Machine-learning estimates for known or invented materials (not simulated directly)

Ba3Ag3Ga8 (space group Immm) was studied in ML-r2SCAN meta-GGA, where its C44 equals 33.9 GPa.
Mg2BaPd (space group Cmcm) was studied in ML-r2SCAN meta-GGA, where its C44 equals 15.8 GPa.
Within ML-r2SCAN meta-GGA, AlGa₄Pd (space group I4/mcm) is found to have a C44 of 48.7 GPa.
Li₂Ra (space group P6/mmm) was studied in ML-r2SCAN meta-GGA, where its C44 equals 4.6 GPa.
Al₈PdSc₂ (space group P4/mmm) was studied in ML-r2SCAN meta-GGA, where its C44 equals 69.3 GPa.
Rh₂Ir₂Zn₂TiTa (space group F-43m) was studied in ML-r2SCAN meta-GGA, where its C44 equals 109.1 GPa.
MgBaSrAs₂ (space group Cmc2₁) was studied in ML-r²SCAN+rVV10 and r²SCAN, where its C44 equals 21.5 GPa.
Within ML-r2SCAN meta-GGA, Pd₄ScSr₂ (space group Immm) is found to have a C44 of 19.6 GPa.
Mg₄K₃CaO₁₂ (space group Im-3) was studied in ML-r²SCAN+U, where its C44 equals 52.6 GPa.
BaPd3Ru2 (space group Pmn21) was studied in ML-r2SCAN meta-GGA, where its C44 equals 35.7 GPa.
TeS₂ (space group C2) was studied in ML-r²SCAN+rVV10 and r²SCAN, where its C44 equals 19.2 GPa.
In₂BaAgTe₄ (space group Pnma) was studied in ML-r²SCAN+rVV10, where its C44 equals 16.1 GPa.
Ni₂La₂O₅ (space group C2/c) was studied in ML-r²SCAN+U, where its C44 equals 46.4 GPa.
Zr₂CuS₄ (space group P4/mmm) was studied in ML-r2SCAN meta-GGA, where its C44 equals 36.5 GPa.
Within ML-r2SCAN meta-GGA, ZrMgO₃ (space group Imma) is found to have a C44 of 85.2 GPa.
Within ML-r2SCAN meta-GGA, ZnMn₂N (space group R-3m) is found to have a C44 of 74.5 GPa.
Within ML-r2SCAN meta-GGA, La3YPd8Pt12 (space group Fmmm) is found to have a C44 of 54.9 GPa.
Within ML-r²SCAN+rVV10, Si₁₀H₁₈N₈VO₂ (space group P-1) is found to have a C44 of 9.9 GPa.
Within ML-r2SCAN meta-GGA, SnAgIn (space group P6₃mc) is found to have a C44 of 16.5 GPa.
Cu₂Ta₄AsP (space group Pm) was studied in ML-r2SCAN meta-GGA, where its C44 equals 124.6 GPa.
TcZn₄Li₁₈N₁₁ (space group P-1) was studied in ML-r2SCAN meta-GGA, where its C44 equals 59.5 GPa.
SnGe₂Si (space group P-3) was studied in ML-r2SCAN meta-GGA, where its C44 equals 48.8 GPa.
Within ML-r2SCAN meta-GGA, Pt₂SrBa (space group P-6m2) is found to have a C44 of 20.5 GPa.
Cs₂SiO₂F₂ (space group Pnma) was studied in ML-r2SCAN meta-GGA, where its C44 equals 10.1 GPa.
SnTcCrLi₃O₈ (space group P-1) was studied in ML-r2SCAN meta-GGA, where its C44 equals 87.3 GPa.
Within ML-r2SCAN meta-GGA, IrErSb (space group F-43m) is found to have a C44 of 50.0 GPa.
Sn₆Cu₃Zn₃Hf (space group P312) was studied in ML-r2SCAN meta-GGA, where its C44 equals 29.6 GPa.
C₁₅H₁₀BrClO (space group P-1) was studied in ML-r²SCAN+rVV10, where its C44 equals 6.1 GPa.
Within ML-r2SCAN meta-GGA, Cd₁₂Ti₅Zr₅S₃₀O₂ (space group P3₁) is found to have a C44 of 18.5 GPa.
Fr2NaTlF6 (space group Fm-3m) was studied in ML-r2SCAN meta-GGA, where its C44 equals 21.9 GPa.
Cu₃Si (space group Pm-3n) was studied in ML-r2SCAN meta-GGA, where its C44 equals 47.3 GPa.
Within ML-r²SCAN+U, Mo2P5O15 (space group Pc) is found to have a C44 of 42.0 GPa.